Estimates, from a fitted model

For each compound: ML-estimated bandgap [electron-volts]; ML-estimated bulk modulus [GPa]; ML-estimated Young's modulus [GPa]; ML-estimated enthalpy of formation [eV/at.]
Cr1.8Ga0.2O3: 3.25 230 276 -2.35
Ce3Zn2GaPdS9: 1.87 66 76 -1.60
Ag2O0.1Se0.9: 0.50 64 35.1 -0.13
Cd0.2Zn0.8In2S4: 2.59 66 65 -0.79
CeFe4B0.5P11.5 (Im-3): 0.15 150 281 -0.64
Y2NbFeS8: 1.00 71 81 -1.44
Ta2CdP6Se21: 1.41 18 25.1 -0.33
BaGd2O4: 4.92 110 137 -3.56
AgAuGa2Se4: 1.48 56 51 -0.48
AlBiTe3: 0.50 30 37.9 -0.36
Na2Cd3(SnS4)2: 2.50 30 34.6 -0.80
GeS0.87Se0.13: 1.51 37 52 -0.34
Al0.48In0.52N: 2.78 170 219 -0.80
SmSe0.06ClO0.94: 4.46 80 103 -3.41
Ba2K2ZrSe5: 2.09 29 43.0 -1.86
Zn0.8Mn0.2In4Sb4Se: 0.51 47 54 -0.23
Mg1.5Cr0.5CS2O6: 3.64 52 61 -1.81
Nd1.47Bi0.53Se3: 0.82 64 78 -1.64
Ge4P4Ru (P1): 1.48 110 172 -0.32
CsBaNdSe3: 2.89 31 45.4 -2.08
Nb2Al2PbO9 (Cmc2_1): 3.74 110 151 -2.85
KTe2Ga: 1.65 20 29.5 -0.82
Ga1.92In0.08S3: 3.04 46 63 -1.02
Nb3Ga2Sb3Se15: 1.07 33 44.9 -0.60
Li3PS3.2Se0.8 (Pmn2_1): 3.23 33 35.0 -1.06
Dy6Zn2Te2S9: 1.98 64 75 -1.92
Ca2ZnCl2O2: 4.21 65 88 -2.68
Cs2Mg6S7: 4.28 35 46.0 -1.67
CrCsIO3: 2.38 29 39.9 -1.82
SrTiSeS2: 0.45 60 70 -1.80
ClMnSe2Sb: 1.64 35 41.0 -0.71
Sn0.12TePb0.88: 0.19 41 61 -0.36